Note: every value here is a machine-learned estimate of the named method's result; none was calculated or measured. Some random noise has been added.

Based on ML-estimated HSE06, the binding energy Eb (neutral pair from neutral constituents, positive = bound) for the H_{Si}–Se_{Si} pair in Si is estimated at 3.3 eV.
Using ML-estimated r2SCAN, we find that the impurity-modified work of separation for α-MoB-type MoB(112) coated with Cu(001), with 1.4e15 atoms/cm² of B at the boundary (remark: not checked against measurements) is 2.9 J m⁻².
Using ML-estimated HSE06, we find that the binding energy of the added interstitial for diamond cubic Si (Fd-3m) containing an extra Al atom between lattice sites attached to a single GeV defect (remark: all defects neutral) is 6.5 eV.
Evaluating the E_bind for neutral defects (energy released on pairing) for H on As's site next to interstitial Ta in CuAu-I ordered InGaAs2 (P-4m2, an ordered alloy) with ML-estimated HSE06 gives 1.54 eV.
Entry for a pair made of niobium at an interstitial site and zirconium at an interstitial site in h-BN (P63/mmc): ML-estimated HSE06 Eb (neutral pair from neutral constituents, > 0 is attractive) = 1.7 eV.
Going by ML-estimated r2SCAN, the interfacial dopant segregation energy for the Pt interstitial at the interface that Si(110) forms with NiSi<sub>2</sub> (remark: an idealized interface) should be -1.3 eV.
